1. Au$_{2}$CCo$_{2}$Ni$_{2}$ in C2/m, monoclinic: ML-r2SCAN bulk modulus 182 GPa
2. amorphous (Ta$_{2}$O$_{5}$)$_{0.493}$(SiO$_{2}$)$_{0.507}$: an ML model of a learned potential density 5.14 g/cm³
3. MoO$_{16}$Sn$_{11}$Sr$_{4}$ in P1, triclinic: ML-r2SCAN shear modulus 18.2 GPa
4. amorphous Si$_{23}$C$_{65}$N$_{12}$ (at.%, 2.506 g/cc): ML-r2SCAN+rVV10 (remark: a learned potential made the glass) Young's modulus 226 GPa
5. monolayer PtSe2 on Zn(10-10): ML-r2SCAN+rVV10 with HSE06 band edges (remark: this method failed a lab check) electron barrier 0.74 eV
6. ReAl2Sn in P21/c: ML-r2SCAN+rVV10 bulk modulus 125 GPa
7. Be2AlPN4 in P-1: ML-r2SCAN electronic permittivity by r2SCAN 4.19
8. CoN$_{2}$Sr in I$\bar{4}$2d, tetragonal, (001) surface: ML-r2SCAN surface energy 0.96 J/m²
9. AlSI in P4/nmm, at 300 K: ML-r2SCAN+rVV10 isotopically pure lattice thermal conductivity 3.5 W/(m K)
10. AgCu$_{3}$Pd$_{3}$Pt$_{9}$S$_{2}$ in Cmmm, orthorhombic, (151) surface: ML-r2SCAN work function 5.24 eV
11. Bi in I4/mmm, tetragonal, single aluminum impurity atom: ML-r2SCAN heat of solution from its element 0.62 eV
12. Ca$_{7}$MgSe$_{8}$ in P3m1, trigonal, Mg hopping between interstitial positions, ion charge: 2, path: the easiest: ML-HSE06 on a learned potential's paths migration barrier 0.88 eV